Estimates from a network trained on simulations (not simulated directly):

Formula & Functional & Electron barrier [eV] \\
\hline
rutile-structured SnO₂(101)–Sn(100) interface & ML-r²SCAN+rVV10 with HSE06 band edges & -0.24 \\